Estimates, from a fitted model

Columns: ML-estimated bandgap [electron-volts]; ML-estimated formation enthalpy [eV/atom]; ML-estimated Debye θ [K]
LiCd0.92Mg0.08BO3 | 4.22 -2.23 426
AgPd(AsSe3)2 | 1.17 -0.16 163
KSm(PS3)2 | 2.84 -1.17 226
TlNbS5 | 1.61 -0.64 195
Na1.95Cu0.05Se6GeIn2 | 2.42 -0.78 169
Mn3CdSiAs4 | 1.15 -0.28 257
Al0.92In0.08N (space group F-43m) | 5.08 -1.49 844
SnSeO5 | 3.94 -1.19 336